Estimated by a model fitted to DFT

## baddeleyite-type HfO$_2$, V$_{Hf}$-Co$_{i}$
ML-predicted HSE06 results
remark: shallow levels aren't counted
(3−/4−) defect level above the top of the valence band: 5.2 eV